Surrogate-model predictions

With ML-estimated HSE06, we obtain for Cl on C's site next to S on C's site in 4H-SiC in P63mc (remark: shallow levels aren't counted) a (3+/+) thermodynamic transition level above the valence band edge of 1.87 eV.
Calculations on Gaᵢ-Y_Ga in alpha-GaN with ML-predicted HSE06 (remark: shallow levels aren't counted) yield a (3+/+) thermodynamic transition level above the valence band edge of 2.32 eV.
Calculations on N_S-Ge_Mo in molybdenite (MoS₂) in No. 194 with ML-predicted HSE06 (remark: shallow levels aren't counted) yield a (-/2-) thermodynamic transition level above the valence band edge of 0.8 eV.
Calculations on Ga on O's site next to Zn on Zr's site in monoclinic ZrO2 in P21/c with estimated HSE06 (remark: shallow levels aren't counted) yield a (+/-) thermodynamic transition level above the valence band edge of 3.31 eV.